crystal, space group, case, theory, remark, result
Ga6Si3Po2S, Imm2, -, ML-hybrid DFT (HSE06), -, predicted band-gap energy 0.91 eV
crystalline Al3V gate on amorphous Al2O3, -, -, ML-DFT (r2SCAN), a learned potential made the glass, unrelaxed work of separation 1.54 J m-2
orthorhombic Ca3Fe2O6, Pmm2, -, ML-hybrid DFT (HSE06), -, predicted band-gap energy 3.31 eV
tetragonal Cs4HfS4(001) surface, I-42m, from the bulk band edges, ML-r²SCAN+rVV10, -, IP 3.98 eV
hexagonal BaGeSi3O9, P-6c2, Al dopant on a Ge site, ML-r²SCAN with HSE06 band edges, further charges may be stable, charge-state transition level (0/−) referenced to the VBM 1.68 eV
orthorhombic Li2AuIn3, Pmm2, -, ML-DFT (r2SCAN), -, predicted band-gap energy 0.00 eV
RuO2/BAs(001) interface, -, -, ML-DFT (r2SCAN), -, interfacial energy -2.46 J m-2
orthorhombic LaNi2Au3, Imm2, -, ML-DFT (r2SCAN), -, predicted band-gap energy 0.00 eV